Predictions of a model fitted to DFT

crystal; functional; specific interface energy γi [J m⁻²]
RuSb on a GaN(0001) substrate; ML-r2SCAN; 1.7
Fe₃Ge on an AlN(0001) substrate; ML-r2SCAN; 3.1
WB on a Si(111) substrate; ML-r2SCAN; 1.6
Ta2Si on Ga2AsSb(001); ML-r2SCAN; 1.3
RhTe₂ on an InAs(100) substrate; ML-r2SCAN; 0.7
VNi₂ on a Si(100) substrate; ML-r2SCAN; -0.1
GdB₂ on a 6H-SiC(0001) substrate; ML-r2SCAN; 1.5
NiAl on a BP(001) substrate; ML-r2SCAN; 1.6
HfH2 on CdTe(110); ML-r2SCAN; 0.9
Cu on a BAs(001) substrate; ML-r2SCAN; 1.1
NbC on a Ge(110) substrate; ML-r2SCAN; 0.9
ErH₂ on a Ge(100) substrate; ML-r2SCAN; 0.4